Values estimated by a neural network for known or invented materials (not calculations):

With ML-r²SCAN shifted to the HSE06 gap with spin–orbit coupling, we obtain for In4SnGeO10 (C2/c) a Δn at 589 nm of 0.045.
Calculations on Ir₂H₆N₈O₄ (P1̄) with ML-r²SCAN+rVV10 shifted to the HSE06 gap yield a Δn at 589 nm of 0.59.
With ML-r²SCAN shifted to the HSE06 gap, we obtain for AcEr₂BSe₃O₁₂ (Imm2) a Δn at 589 nm of 0.079.
With ML-r²SCAN+rVV10 shifted to the HSE06 gap, we obtain for K2PbPuS4 (P2/m) a Δn at 589 nm of 0.56.
Calculations on GeCaPBr (R3m) with ML-r²SCAN+rVV10 shifted to the HSE06 gap yield a Δn at 589 nm of 0.41.
Calculations on ErCoO₄ (I4₁/a) with ML-r²SCAN+U shifted to the HSE06 gap yield a Δn at 589 nm of 0.37.
With ML-r²SCAN shifted to the HSE06 gap, we obtain for Sr₄Nb₂O₉ (P1̄) a Δn at 589 nm of 0.047.
Calculations on C₁₃H₁₅NO₄ (C2/c) with ML-r²SCAN+rVV10 shifted to the HSE06 gap yield a Δn at 589 nm of 0.33.